Estimates, from a fitted model

# ML-estimated Debye temperature [K]
AgO4: 240
Nb2Si: 480
CaSi2Ru2 (space group I4/mmm, No. 139): 380
La3Ni4Zn4: 240
Ce5AgPb3: 150
Al2Co: 580
Ba2SrCaSb2O (space group Immm, No. 71): 220
Se0.95Yb0.05: 150
Ni0.85V1.94Nb0.06Se4: 270
GdYDyMnErNi5: 250
Sc0.6Y0.4: 290
Y3Si: 300
Sr2Mn2OsO11: 340
NdPd0.0432Ni0.6768Bi2.14 (space group P4/nmm, No. 129): 180
ZnAgSb (space group P6_3/mmc, No. 194): 190
PrOs1.24Si1.76C: 370
Na4HgAs2: 200
SnAs2S2: 220
NdOsSi2.4Ge0.6: 350
TlFe2Se2: 170
Cu2.9Ag0.1SbS4: 300
SrGa3: 290
LaSn4As12: 250
Mg3Cr2Ge3O12 (space group Ia-3d, No. 230): 630
NbAlTe5: 180
Mn3P0.84Si0.16: 440
Ge2Au: 240
CdCo (space group P4/mmm, No. 123): 270
Er0.2Y1.8I3Si5: 240
SrAg2SnSe2S2: 180
HoMnBe: 310
AlCoCuSi: 500